Learned estimates of DFT results for possibly hypothetical materials (not calculations)

ML-r2SCAN+rVV10 run on bilayer Sb2Se2Te (remark: this method failed a lab check) finished: work of separation = 0.310 J/m2
ML-r2SCAN+rVV10 run on 2L 1T′-WCl2 (remark: this method failed a lab check) finished: work of separation = 0.225 J/m2
ML-r2SCAN+rVV10 run on bilayer Nb3IrBr8 (remark: this method failed a lab check) finished: work of separation = 0.243 J/m2
ML-r2SCAN+rVV10 run on bilayer RuOCl2 (remark: this method failed a lab check) finished: work of separation = 0.270 J/m2